Output of a DFT surrogate for possibly hypothetical materials:

WTiMgBa3O9 [No. 186] | ML-r2SCAN meta-GGA | minimum lattice thermal conductivity κ_min: 1.14 W/(m K)
Sc2La6PS3 [No. 12] | ML-r²SCAN+rVV10 (remark: probably metallic, and in good metals electrons carry most of the heat) | minimum lattice thermal conductivity κ_min: 0.560 W/(m K)
NAu3 [Pmmn] | ML-r2SCAN meta-GGA (remark: probably metallic, and in good metals electrons carry most of the heat) | minimum lattice thermal conductivity κ_min: 0.473 W/(m K)
GeSi2Sb4 [No. 111] | ML-r2SCAN meta-GGA (remark: probably metallic, and in good metals electrons carry most of the heat) | minimum lattice thermal conductivity κ_min: 0.517 W/(m K)
Ir3Bi12Zn3Mg [No. 11] | ML-r2SCAN meta-GGA (remark: probably metallic, and in good metals electrons carry most of the heat) | minimum lattice thermal conductivity κ_min: 0.350 W/(m K)
La4SnTe2Se [P2/m] | ML-r²SCAN+rVV10 (remark: probably metallic, and in good metals electrons carry most of the heat) | minimum lattice thermal conductivity κ_min: 0.458 W/(m K)
FeLi3PO5 [No. 50] | ML-r²SCAN+U | minimum lattice thermal conductivity κ_min: 1.80 W/(m K)
AgCuBaN2 [No. 129] | ML-r²SCAN+rVV10 (remark: probably metallic, and in good metals electrons carry most of the heat) | minimum lattice thermal conductivity κ_min: 0.757 W/(m K)